# Neural-network predictions for real and hypothetical materials

Calculations on a neutral carbon-site vacancy in Bi₂CLa₂Y₂ [#139] (carbon chemical potential at its upper limit) with ML-DFT-r2SCAN yield a formation energy of 1.11 eV.